README: all listed values are machine-learned estimates of what the stated method would give and should not be cited as calculations or measurements. Some random noise has been added.

If you need the relaxed work of adhesion for In(101) bonded to SrO(001) with 11.8 atoms/nm² of Ti in between (remark: not checked against measurements), ML-estimated DFT (r2SCAN) gives about 1.4 J/m^2.
System: Pd(001)/Y₂O₃(110) with P at 0.20 monolayer coverage between film and substrate (remark: this method failed a lab check: a work of adhesion's change between two substrates); functional: ML-estimated r2SCAN+rVV10; work of adhesion (energy per area to part the interface into relaxed surfaces, leaving the impurity where the energy is lower): 1.52 J/m^2.
If you need the work of separation (relaxed, with the impurity staying on whichever surface gives the lower energy) for YVO₄(100) covered first with 11.2 S atoms per square nanometre and then with CuPd(110) (remark: not checked against measurements), ML-estimated DFT (r2SCAN) gives 0.29 J/m^2.
The table lists the ML-estimated DFT (r2SCAN) relaxed work of separation (impurity left on the energetically preferred surface) for a film of Ta(110) on BaO(110) with H impurities at 1.0e15 cm⁻² at the interface (remark: not checked against measurements) as 0.89 J/m^2.
Next is the Pb(111)/B-terminated VB₂(0001) interface after the addition of a sheet density of 4.3e14 N atoms per cm² (remark: this method has passed no lab check, and failed one on pairs that react), where ML-estimated r2SCAN+rVV10 puts the relaxed separation work at 1.1 J/m^2.
ML-estimated r2SCAN+rVV10 puts the relaxed work of separation (cost per unit area of detaching the film, with the impurity on the more favourable face) for polar orthorhombic hafnia-type ZrO₂(210) coated with In(101), with P at an areal density of 6.9 nm^-2 at the boundary (remark: this method failed a lab check: a work of adhesion's change between two substrates) at about 1.0 J/m^2.
[ML-estimated r2SCAN+rVV10] The relaxed work of adhesion for the Mg(0001)/B-terminated MgB₂(0001) interface after the addition of an amount of C equivalent to 1.14 ML (remark: this method has passed no lab check, and failed one on pairs that react) is about 2.2 J/m^2.
With ML-estimated DFT (r2SCAN), the work of separation (relaxed separated slabs minus the joined interface, per unit area, with the impurity on its preferred side) for the interface between Tl(0001) and PtCoO₂(112̄0) containing 12.7 atoms of O per square nanometre (remark: not checked against measurements) is about 1.28 J/m^2.
For reference, the ML-estimated DFT (r2SCAN) separation energy per unit area (after relaxation, impurity kept on the side that minimizes the energy) for the Al(001)/MgO(001) stack with N at a coverage of 0.30 ML between the layers (remark: not checked against measurements) is 0.7 J/m^2.
Here the work of separation (relaxed, with the impurity staying on whichever surface gives the lower energy) for TiN(001) in contact with N-terminated tungsten carbide-type TaN(101̄2) across an interface containing H at a coverage of 1/3 ML (remark: this method has passed no lab check, and failed one on pairs that react) is given by ML-estimated r2SCAN+rVV10 as 1.17 J/m^2.
Modelling the CuAu(101)-on-SnO₂(101) interface carrying Ti at 9.6 atoms per nm² (remark: not checked against measurements) with ML-estimated DFT (r2SCAN), one finds that the relaxed work of separation (impurity left on the energetically preferred surface) is 2.0 J/m^2.
The ML-estimated DFT (r2SCAN) number for the work of separation (relaxed, with the impurity staying on whichever surface gives the lower energy) of a layer of Ir(001) on a substrate of TiN(001) with 7.5e14 Al atoms per square centimetre sandwiched between them (remark: not checked against measurements) is about 1.5 J/m^2.
The relaxed interfacial work of separation obtained with ML-estimated DFT (r2SCAN) for Rh(111) on O-terminated PdCoO₂(0001) with 4.2 atoms/nm² of N trapped beneath the film (remark: not checked against measurements) is 1.7 J/m^2.
The ML-estimated DFT (r2SCAN) result for the work of separation (relaxed separated slabs minus the joined interface, per unit area, with the impurity on its preferred side) of Sn(100) bonded to Ta-terminated TaB₂(0001) with C at 1.30 monolayer coverage in between (remark: not checked against measurements) is about 0.9 J/m^2.
ML-estimated r2SCAN+rVV10 work of separation for Au(111) on NbC(110) with N at a dose of 4.0e14 cm^-2 where the two meet (remark: this method has passed no lab check, and failed one on pairs that react): 1.50 J/m^2.
Within the ML-estimated DFT (r2SCAN) approximation, the work of separation (relaxed separated slabs minus the joined interface, per unit area, with the impurity on its preferred side) for a layer of Bi(0001) on a substrate of polar orthorhombic hafnia-type HfO₂(110) with C impurities at 9.6e14 cm⁻² sandwiched between them (remark: not checked against measurements) takes the value about 0.1 J/m^2.
